# Approximate values from a learned model for real and hypothetical materials

(0001)-oriented Bi7Zn7Y4Na7Sb3 surface (space group R-3m) | ML-r2SCAN meta-GGA | work function: 2.11 eV